crystal, space group, system, theory, energy to exchange two nearby atoms [eV]
Ti₂NbTc₂, R3̄m, "Tc_Nb + Nb_Tc antisite pair, charge: 0", ML-r²SCAN, 0.61